Neural-network predictions for materials that may not exist (not simulated directly).

- amorphous silicon barium aluminum oxynitride (Ba/(Si+Ba+Al) = 0.13, Al/(Si+Ba+Al) = 0.12, N/(N+O) = 0.62): ML-r²SCAN (remark: a learned potential made the glass) static dielectric constant 8.9
- Lu2CCl2 bilayer: ML-r²SCAN+rVV10 (remark: this method failed a lab check) work of separation 0.236 J m⁻²
- Ag2PbGeCl6 in R3: ML-r²SCAN+rVV10 estimated bandgap 3.12 eV
- AgBO2 (silver metaborate) in P6_3/mmc, O_i: ML-r²SCAN with HSE06 band edges (remark: further charges may be stable) (0/+1) donor level above the valence band 0.60 eV